ML-PBEsol+U gives FeMgY<sub>2</sub>S<sub>4</sub>O<sub>2</sub> (Cc) (remark: without LO-TO splitting) a highest Γ-point phonon frequency of 573 1/cm.
ML-HSE06 gives PbNaIO<sub>6</sub> (P-4) (remark: without LO-TO splitting) a highest Γ-point phonon frequency of 744 1/cm.
ML-r2SCAN+rVV10 gives CsCr2Si25As4 (Cmcm) (remark: without LO-TO splitting) a highest Γ-point phonon frequency of 509 1/cm.
ML-r2SCAN+U predicts that ZrNi<sub>2</sub>O<sub>5</sub> (Pnnm) (remark: without LO-TO splitting) has a highest Γ-point phonon frequency of 777 1/cm.
ML-r²SCAN predicts that CoSrBaN<sub>2</sub> (C2/m) (remark: without LO-TO splitting) has a highest Γ-point phonon frequency of 661 1/cm.
ML-r2SCAN+rVV10 predicts that Nb2O5 (Pmmn) (remark: without LO-TO splitting) has a highest Γ-point phonon frequency of 943 1/cm.
ML-HSEsol gives TaTl<sub>3</sub>S<sub>4</sub> (I-43m) (remark: without LO-TO splitting) a highest Γ-point phonon frequency of 436 1/cm.
ML-r2SCAN+rVV10 predicts that BiCs<sub>3</sub>Te<sub>3</sub> (P2<sub>1</sub>3) (remark: without LO-TO splitting) has a highest Γ-point phonon frequency of 146 1/cm.
ML-r2SCAN+U predicts that Co<sub>2</sub>HfGd<sub>2</sub>Ca<sub>3</sub>O<sub>11</sub> (I4) (remark: without LO-TO splitting) has a highest Γ-point phonon frequency of 730 1/cm.
ML-r2SCANh gives strontium orthogermanate (Pnma) (remark: without LO-TO splitting) a highest Γ-point phonon frequency of 785 1/cm.
ML-r²SCAN gives magnesium germanium nitride (P4<sub>1</sub>2<sub>1</sub>2) (remark: without LO-TO splitting) a highest Γ-point phonon frequency of 820 1/cm.
ML-r2SCAN+U predicts that MgTeO<sub>4</sub> (P2/c) (remark: without LO-TO splitting) has a highest Γ-point phonon frequency of 797 1/cm.
ML-r²SCAN gives L21 TiCo<sub>2</sub>Ge (remark: without LO-TO splitting) a highest Γ-point phonon frequency of 260 1/cm.
ML-r²SCAN gives Pr<sub>2</sub>SiO<sub>4</sub>Se (Pbcm) (remark: without LO-TO splitting) a highest Γ-point phonon frequency of 971 1/cm.
ML-r²SCAN predicts that dimolybdenum nitride (P-3m1) (remark: without LO-TO splitting) has a highest Γ-point phonon frequency of 549 1/cm.
ML-r²SCAN gives Bi<sub>2</sub>BaLi<sub>4</sub> (P2<sub>1</sub>/m) (remark: without LO-TO splitting) a highest Γ-point phonon frequency of 390 1/cm.
ML-r²SCAN gives W<sub>5</sub>Ge<sub>3</sub> (P6<sub>3</sub>/mcm) (remark: without LO-TO splitting) a highest Γ-point phonon frequency of 306 1/cm.
ML-r²SCAN predicts that Ca2TaMoN5 (P21/c) (remark: without LO-TO splitting) has a highest Γ-point phonon frequency of 970 1/cm.
ML-r2SCAN+rVV10 predicts that IrSNF<sub>6</sub> (R3) (remark: without LO-TO splitting) has a highest Γ-point phonon frequency of 1178 1/cm.
ML-r2SCAN+U+rVV10 predicts that KLiMnAs2O6 (#4) (remark: without LO-TO splitting) has a highest Γ-point phonon frequency of 874 1/cm.
ML-r²SCAN predicts that Li5ReO6 (C2/m) (remark: without LO-TO splitting) has a highest Γ-point phonon frequency of 813 1/cm.
ML-r2SCAN+rVV10 gives Mg<sub>3</sub>Rb<sub>2</sub>Se<sub>4</sub> (Ibam) (remark: without LO-TO splitting) a highest Γ-point phonon frequency of 352 1/cm.
ML-r²SCAN predicts that AgCs<sub>2</sub>F<sub>4</sub> (Cmce) (remark: without LO-TO splitting) has a highest Γ-point phonon frequency of 418 1/cm.
ML-PBEsol predicts that ferrous chromite (P4<sub>2</sub>/mbc) (remark: without LO-TO splitting) has a highest Γ-point phonon frequency of 668 1/cm.
ML-r2SCAN+U predicts that indium digermanate (Fd-3m) (remark: without LO-TO splitting) has a highest Γ-point phonon frequency of 832 1/cm.
ML-r²SCAN predicts that Pt<sub>17</sub>Cu<sub>6</sub>In<sub>2</sub>Mg<sub>32</sub>Sr<sub>4</sub> (Fmmm) (remark: without LO-TO splitting) has a highest Γ-point phonon frequency of 326 1/cm.
ML-HSE06 predicts that Cu<sub>3</sub>Ga<sub>2</sub>Ta<sub>3</sub>Cs<sub>2</sub>O<sub>13</sub> (C2/m) (remark: without LO-TO splitting) has a highest Γ-point phonon frequency of 914 1/cm.
ML-r²SCAN predicts that AlLa<sub>3</sub> (Pmmn) (remark: without LO-TO splitting) has a highest Γ-point phonon frequency of 175 1/cm.
ML-r²SCAN gives Co<sub>7</sub>ZnAs<sub>8</sub>O<sub>28</sub> (Cm) (remark: without LO-TO splitting) a highest Γ-point phonon frequency of 922 1/cm.
ML-r2SCAN+rVV10 gives CsSbSe<sub>3</sub> (P-1) (remark: without LO-TO splitting) a highest Γ-point phonon frequency of 256 1/cm.
ML-r²SCAN gives AlAu<sub>2</sub>CaSi (P3m1) (remark: without LO-TO splitting) a highest Γ-point phonon frequency of 320 1/cm.
ML-r²SCAN predicts that orthorhombic Pt<sub>3</sub>Si (remark: without LO-TO splitting) has a highest Γ-point phonon frequency of 409 1/cm.